At the ML-r2SCAN meta-GGA level, tetragonal ZrTaMn₂ (P4/mmm) shows a volume-specific absorption cross-section σ_abs/V of a small sphere in H₂O (700–1350 nm) of 4.7 μm²/μm³.

At the ML-r2SCAN meta-GGA level, tetragonal Ti₂Pd₉Al (P4/mmm) shows a volume-specific absorption cross-section σ_abs/V of a small sphere in H₂O (700–1350 nm) of 2.2 μm²/μm³.

At the ML-r2SCAN meta-GGA level, tetragonal CaFeAl₅ (P4/mmm) shows a volume-specific absorption cross-section σ_abs/V of a small sphere in H₂O (700–1350 nm) of 4.3 μm²/μm³.

According to ML-r2SCAN meta-GGA, hexagonal Sc₃RhIn₃Sn₂ (P6̄2m) has a volume-specific absorption cross-section σ_abs/V of a small sphere in H₂O (700–1350 nm) of 3.7 μm²/μm³.

At the ML-r2SCAN meta-GGA level, rhombohedral Sc₂ZnSnPb (R3̄) shows a volume-specific absorption cross-section σ_abs/V of a small sphere in H₂O (700–1350 nm) of 4.9 μm²/μm³.

According to ML-r2SCAN meta-GGA, orthorhombic Sc₃Cu (Immm) has a volume-specific absorption cross-section σ_abs/V of a small sphere in H₂O (700–1350 nm) of 6.9 μm²/μm³.

At the ML-r2SCAN meta-GGA level, tetragonal Ba₂La₉Sc₃ZnSn₃ (I4/m) shows a volume-specific absorption cross-section σ_abs/V of a small sphere in H₂O (700–1350 nm) of 5.4 μm²/μm³.

According to ML-r2SCAN meta-GGA, monoclinic Y₆RhAs₂S₃ (C2/m) has a volume-specific absorption cross-section σ_abs/V of a small sphere in H₂O (700–1350 nm) of 13 μm²/μm³.

According to ML-r2SCAN meta-GGA, rhombohedral Zr₂₁ScFe₈Au₁₄ (R3m) has a volume-specific absorption cross-section σ_abs/V of a small sphere in H₂O (700–1350 nm) of 4.9 μm²/μm³.

According to ML-r2SCAN meta-GGA, tetragonal Sc₄RuGa (P4/mmm) has a volume-specific absorption cross-section σ_abs/V of a small sphere in H₂O (700–1350 nm) of 5.9 μm²/μm³.

According to ML-r2SCAN meta-GGA, monoclinic CuAg₄ (C2/m) has a volume-specific absorption cross-section σ_abs/V of a small sphere in H₂O (700–1350 nm) of 0.50 μm²/μm³.

At the ML-r2SCAN meta-GGA level, orthorhombic MnNb₄Pd₃PtAu₂ (Cmme) shows a volume-specific absorption cross-section σ_abs/V of a small sphere in H₂O (700–1350 nm) of 3.8 μm²/μm³.

At the ML-r2SCAN meta-GGA level, Ti3TaP4 (Amm2) shows a volume-specific absorption cross-section σ_abs/V of a small sphere in H₂O (700–1350 nm) of 5.0 μm²/μm³.

At the ML-r2SCAN meta-GGA level, tetragonal SiGa₂Al (I4̄m2) shows a volume-specific absorption cross-section σ_abs/V of a small sphere in H₂O (700–1350 nm) of 2.6 μm²/μm³.

According to ML-r2SCAN meta-GGA, orthorhombic Ba₆Cu₄MoRh₇Au (Pmmm) has a volume-specific absorption cross-section σ_abs/V of a small sphere in H₂O (700–1350 nm) of 4.7 μm²/μm³.

According to ML-r2SCAN meta-GGA, LaPd4In2Sn (R-3m) has a volume-specific absorption cross-section σ_abs/V of a small sphere in H₂O (700–1350 nm) of 5.0 μm²/μm³.

At the ML-r2SCAN meta-GGA level, orthorhombic LaTi₄N₆ (Cmcm) shows a volume-specific absorption cross-section σ_abs/V of a small sphere in H₂O (700–1350 nm) of 7.3 μm²/μm³.

At the ML-r2SCAN meta-GGA level, tetragonal Mg₆Sc₄Ti₅In₂₀ (I4/mmm) shows a volume-specific absorption cross-section σ_abs/V of a small sphere in H₂O (700–1350 nm) of 4.3 μm²/μm³.

According to ML-r2SCAN meta-GGA, Ru3RhZn4 (I4/mmm) has a volume-specific absorption cross-section σ_abs/V of a small sphere in H₂O (700–1350 nm) of 4.6 μm²/μm³.

At the ML-r2SCAN meta-GGA level, monoclinic Pt₂Zn₃Nb₂ (C2/m) shows a volume-specific absorption cross-section σ_abs/V of a small sphere in H₂O (700–1350 nm) of 4.0 μm²/μm³.

At the ML-r2SCAN meta-GGA level, orthorhombic Y₆MnZn₂Co₅Si (Immm) shows a volume-specific absorption cross-section σ_abs/V of a small sphere in H₂O (700–1350 nm) of 4.9 μm²/μm³.

According to ML-r2SCAN meta-GGA, rhombohedral Hf₈C₄N (R3̄m) has a volume-specific absorption cross-section σ_abs/V of a small sphere in H₂O (700–1350 nm) of 6.3 μm²/μm³.

According to ML-r2SCAN meta-GGA, cubic HfSiPdRh (Fm3̄m) has a volume-specific absorption cross-section σ_abs/V of a small sphere in H₂O (700–1350 nm) of 7.7 μm²/μm³.

According to ML-r2SCAN meta-GGA, tetragonal Y₂PtAg₃Al₄ (P4̄m2) has a volume-specific absorption cross-section σ_abs/V of a small sphere in H₂O (700–1350 nm) of 5.0 μm²/μm³.